Estimates, from a fitted model

Columns: ML-estimated formation enthalpy [eV/atom]; ML-estimated mean atomic volume [Å³]
KPt$_{2}$Se$_{3}$ is -0.63, 25.1
TmRu is -0.49, 18.62
Na3MnC3O7 is -1.8, 12.39
Mn$_{7}$GeO$_{12}$ is -2.0, 10.29
Hf8.46Zr0.54Mo4NiO0.84 is -0.48, 18.59
Cs2ReBr6 is -1.3, 34.3
AgAl$_{4}$Ca$_{2}$Ge$_{5}$Sm is -0.52, 20.7
Ag$_{1.68}$Na$_{0.1}$Se is -0.17, 21.5
Se2Br is -0.13, 29.6
Na$_{3}$AlAs$_{2}$ is -0.63, 24.2
TlAgS$_{2}$ is -0.19, 25.0
Y$_{5}$Cr$_{3}$Si$_{6}$Ge$_{3}$ is -0.67, 18.04
CuNi$_{2}$ is -0.01, 11.16
Ti$_{2.5}$H$_{0.5}$N$_{1.29}$ is -1.3, 10.90
CeNb$_{5}$Sn$_{2}$O$_{18}$ is -2.8, 12.57
CoRu$_{2}$ is 0.07, 12.79